Task: estimate the ML-r2SCAN+rVV10 result for an Ag(100) contact to 1L ZrSe2.
Answer: unrelaxed interfacial cleavage energy 0.85 J m-2